Estimates, from a fitted model

ML-estimated static dielectric constant
orthorhombic Sr0.991Sm0.009TiO3 (Pnma, #62) | 320
CaCu0.99S0.01O2 | 15
Ba2Fe0.1Co0.9Ge2O7 | 9
tetragonal CaIF (P4/nmm, #129) | 8
Mg2Sn0.08Ge0.92 | 22
ZnGe2O5 | 10
ZnAlSiO4(OH) | 7.5
K3YAs2O8 | 10
RbNbMoO6 | 24
SmSr2TaO6 (P21/c) | 27
BaHf(GeO3)3 | 9
Ba2ZnSeO6 | 15
SmHfPO6 | 14
Ru0.92Ir0.08O2 | 16
Li2Ba5Ge4O14 | 11
Ba0.9Fe0.1O | 26
Ba2Ta0.01Nb0.99InMo0.02O6.06 | 31
EuRuO4 | 24
Ba2YAsO6 | 18
Ba2Ca3Ta4O15 | 36
CaNi3O4 | 10
BaTi(LaO3)2 | 40
orthorhombic TbEuO3 (Pnma, #62) | 20
NdTiNbO6 | 35
Y0.58Yb1.42Si2O7 (C2/m) | 10
Ba0.97Sr0.03ZrO3 | 51
Ba1.3Ca0.7InNbMo0.02O6.06 | 33
Pb0.96Mg0.04TiO3 | 100
MnMgO2 | 13
hexagonal SrHfGe3O9 (P-6c2, #188) | 9
KCdAs3O9 | 7.6
BeScSiO4(OH) | 9